# Surrogate-model predictions for real and hypothetical materials (not first-principles results)

Calculations on Na3Be4HgI10F3 (P21) with ML-r²SCAN+rVV10 yield a Debye temperature of 128 K.
With ML-r2SCAN, we obtain for Gd2Ni2Al (Immm) a Debye temperature of 258 K.
With ML-r2SCAN, we obtain for SbPd16Rh2Se16S2 (Fm-3m) a Debye temperature of 243 K.
With ML-r2SCAN, we obtain for Mg2Ni3Sn2 (R3m) a Debye temperature of 354 K.